Estimates, from a fitted model

Columns: ML-estimated incompressibility [gigapascals]; ML-estimated Debye θ [kelvins]
Mn1.8Zn0.2AlB2 (Cmmm), 129 650
TlH2Ir3Br, 75 180
Ni3As (I-4), 178 320
K6Cr2C6O15, 39.3 360
ZnTe0.9O0.1 (No. 216), 55 230
YC2Cl2, 26.5 240
Mg10Pt11, 136 290
CsFe2Ge2, 36.5 210
SrYbGe4N7, 148 490
BaCeCo2O6 (No. 123), 127 400
Sc6Sb2Se, 76 310
Sn3Mg8Si, 44.9 390
Mn2.43Fe0.47Ca0.102Sr0.018Al1.98Si3O12, 178 730
Hg2W, 110 190
CrBrO3 (No. 167), 14.7 200
GdCu14Hg3, 122 260
Ho3Nb3SiO14, 180 450
Gd4Ge2S3O7, 110 350
MnHS2 (P21/c), 34.6 290
CGe4Mg4Tm4, 81 350
Rb0.9018K0.1002Al1.024Si1.979O6, 57 500
Zr0.2Lu0.8Mn2, 101 310
LiSc0.98Ho0.02F4, 75 480
YP12Co4, 152 630